The following values are all machine-learning estimates of the named functional's results, rather than calculations or measurements. Some random noise has been added.

Question: For the C-on-Ga substitution with vanadium at an interstitial site as its nearest neighbour in GaP (F-43m), what is the pair stabilization energy (energy saved by combining two neutral defects into a neutral complex) in estimated HSE06? Answer: 3.3 eV.
For Cd on the Ga sublattice in the first coordination shell of the S_O substitutional defect in β-Ga2O3, the binding energy (separated minus paired, all defects neutral) expected from estimated HSE06 is 0.23 eV.
In the estimated HSE06 description of the nearest-neighbour configuration of a single Au interstitial and Fe at a site normally held by Hf in polar orthorhombic HfO2, the binding energy (energy released when two neutral defects form a neutral pair) is 3.1 eV.
The estimated HSE06 value of the pairing energy (isolated neutral defects minus neutral pair, positive if bound) for interstitial Sc and one F atom in an interstitial position on neighbouring sites in Cu2O (Pn-3m) is about 2.41 eV.
Entry for the V_Se defect in the first coordination shell of S at a site normally held by Se in monolayer WSe2: estimated HSE06 neutral-pair binding energy = about 0.7 eV.
The estimated HSE06 pair binding energy (energy of the isolated neutral defects minus that of the neutral pair) for the 1NN complex of the Co interstitial with Se occupying one Sb site in zinc-blende GaSb is 0.71 eV.
The estimated HSE06 data give the binding energy for bulk 2H-MoS2 with an extra Ru atom between lattice sites sitting right next to substitutional Se on the S site (remark: all defects neutral) as 0.0 eV.
The estimated HSE06 result for the pair binding energy of ZnSe containing the Zn monovacancy and an interstitial Co atom as nearest neighbours (remark: all defects neutral) is 3.97 eV.
We consider one Mn atom in place of a host N atom in the first coordination shell of the Pd-on-Si substitution in orthorhombic Si2N2O, for which the estimated HSE06 neutral-pair binding energy is 4.24 eV.
